Estimated by a model fitted to DFT

1. cubic NaCl(110) on a cubic GaAs(110) substrate: estimated r2SCAN+rVV10 ideal work of separation 0.6 J/m^2
2. Fm-3m ScB12(110) on Fm-3m LaMg3(100): estimated r2SCAN+rVV10 ideal work of separation 3.3 J/m^2
3. tetragonal V$_5$Si$_3$(100) on a cubic LaSb(100) substrate: estimated r2SCAN+rVV10 ideal work of separation 2.5 J/m^2
4. hexagonal LaZn$_5$(0001) on a trigonal Ta$_2$N(0001) substrate: estimated r2SCAN+rVV10 ideal work of separation 4.4 J/m^2
5. TiSi$_2$(021) (Cmcm) on a hexagonal Zr$_2$N$_2$S(0001) substrate: estimated r2SCAN+rVV10 (remark: this method failed a lab check: work of separation) ideal work of separation 1.3 J/m^2
6. rhombohedral Ge$_4$As$_2$Te$_7$(0001) on a rhombohedral LaAlO$_3$(0001) substrate: estimated r2SCAN+rVV10 ideal work of separation 0.3 J/m^2
7. cubic ScB$_{12}$(110) on a cubic Au(110) substrate: estimated r2SCAN+rVV10 ideal work of separation 3.3 J/m^2
8. hexagonal Hf(10-10) on a tetragonal Mo$_2$N(001) substrate: estimated r2SCAN+rVV10 ideal work of separation 4.1 J/m^2